Surrogate-model predictions

With ML-HSE06, we obtain for diffusing C interstitials in charge state 0 in ZrO2 (P21/c) (monoclinic) a migration barrier of 2.24 eV.

Calculations on Hf substituting for Al beside substitutional As on the Al sublattice in wurtzite AlN (P63mc) with ML-predicted HSE06 (remark: shallow levels aren't counted) yield a transition level above valence band (+1/-1) of 4.31 eV.

Calculations on a Mn_La substitution paired with a V_O vacancy in A-type La2O3 with ML-predicted HSE06 yield an energy gain upon Mn_La(+2) + v_O(+2) → Mn_La–v_O(+4) of 0.11 eV.

Calculations on P on N's site next to interstitial Mn in α-GaN with ML-predicted HSE06 yield a binding energy in the neutral charge state of 0.21 eV.

With ML-HSE06, we obtain for a complex of a Sc_In substitution and titanium substituting for indium in zinc-blende InP (F-43m) a binding energy with the Fermi level at the conduction band's bottom of -0.01 eV.

Calculations on substitutional Fe on the Ga site in the first coordination shell of Sc at a site normally held by Ga in zinc-blende GaAs with ML-estimated HSE06 yield a binding energy associated with Fe_Ga(-1) + Sc_Ga(0) → Fe_Ga–Sc_Ga(-1) of 0.05 eV.

Calculations on N on C's site next to Pd on C's site in 4H-SiC with ML-HSE06 (remark: shallow levels aren't counted) yield a depth of the +2/+1 level below the CBM of 2.38 eV.

Calculations on a single Hf atom replacing Ga immediately neighbouring C at an interstitial site in zinc-blende GaP with ML-HSE06 yield a complex binding energy for total charge 0 of 0.96 eV.

With surrogate HSE06, we obtain for Te_i(+1) in C (Fd-3m) (diamond-cubic) a long-range migration barrier of 6.02 eV.

With ML-HSE06, we obtain for the O vacancy beside a Si_O substitution in monoclinic HfO2 a pair binding energy for a Fermi level at mid-gap of 1.59 eV.

With ML-HSE06, we obtain for the nearest-neighbour pair of a single Cr interstitial and an interstitial Cl atom in diamond cubic Si a binding energy of the 0 complex of 1.07 eV.

With estimated HSE06, we obtain for one Cd atom in place of a host B atom immediately neighbouring an empty B lattice site in bulk hexagonal BN a pair binding energy (Cd_B(+1) + v_B(0) → Cd_B–v_B(+1)) of 4.12 eV.

Calculations on the Ta_Sn-Y_Sn complex in rutile SnO2 with estimated HSE06 (remark: shallow levels aren't counted) yield a +1/0 level relative to the VBM of 0.39 eV.

Calculations on the Mn-on-Ti substitution immediately neighbouring N on the O sublattice in anatase TiO2 with ML-estimated HSE06 yield a complex binding energy, Mn_Ti(+1) + N_O(+5) → Mn_Ti–N_O(+6) of 0.57 eV.

Calculations on the nearest-neighbour pair of the V_Se defect and Na at an interstitial site in cubic ZnSe with estimated HSE06 yield a stabilization energy of the pair in v_Se(-2) + Na_i(+1) → v_Se–Na_i(-1) of 1.31 eV.

With ML-predicted HSE06, we obtain for interstitial Co atoms in charge state +1 in ZnS (F-43m) (zinc-blende) a rate-limiting migration barrier of 0.58 eV.